{"compound": "Pd2B deposited on ZnTe(001)", "method": "ML-r2SCAN", "interface energy [J/m²]": 0.67}
{"compound": "ZrH deposited on ZnSe(110)", "method": "ML-r2SCAN", "interface energy [J/m²]": -0.47}